Estimated by a model fitted to DFT

With ML-estimated HSE06, we obtain for substitutional Se on the Si site paired with the Ge_Si substitutional defect at nearest-neighbour distance in 4H-SiC a binding energy (positive if they attract) (Ge_Si(0) + Se_Si(0) → Ge_Si–Se_Si(0)) of 0 eV.
Calculations on Hf substituting for Mg paired with Sn substituting for Mg in rock-salt MgO with ML-predicted HSE06 yield a binding energy associated with Hf_Mg(0) + Sn_Mg(-1) → Hf_Mg–Sn_Mg(-1) of 1.02 eV.
With estimated HSE06, we obtain for the Li-on-Ge substitution as a nearest neighbour of substitutional As on the O site in α-quartz GeO2 an energy lowering upon pairing, As_O(+3) + Li_Ge(+1) → As_O–Li_Ge(+4) of 7.8 eV.
With ML-predicted HSE06, we obtain for the nearest-neighbour pair of substitutional Y on the Si site and the Mg-on-Si substitution in α-quartz SiO2 (remark: shallow levels aren't counted) a transition level above valence band (0/-1) of 2.6 eV.